1. C$_{5}$H$_{6}$IN$_{3}$O$_{2}$ (space group P2$_{1}$2$_{1}$2$_{1}$): ML-r2SCAN+rVV10 conduction-band effective mass 8.3 mₑ
2. Sm₂Mg₈B₂TeS₁₃ (space group Cm): ML-r2SCAN+rVV10 conduction-band effective mass 0.89 mₑ
3. Ga$_{2}$NiGeO$_{6}$ (space group R3): ML-r2SCAN+U conduction-band effective mass 0.30 mₑ
4. Nd$_{2}$CaO$_{4}$ (space group I4/mmm): ML-DFT-r2SCAN conduction-band effective mass 0.57 mₑ